# Values estimated by a neural network for known or invented materials (not first-principles results)

At the ML-r2SCAN+rVV10 with HSE06 band edges level, the Lu₂Ti₂O₇(110) [Fd3̄m]/XeF₂(110) [I4/mmm] interface shows an Ev(film) - Ev(substrate) of 0.8 eV.